Estimated by a model fitted to DFT

Crystal & Method & Work of separation [J/m²] \\
\hline
K(111) (Im-3m)/Cr5B3(112) (I4/mcm) stack & ML-r2SCAN+rVV10 & 1.53 \\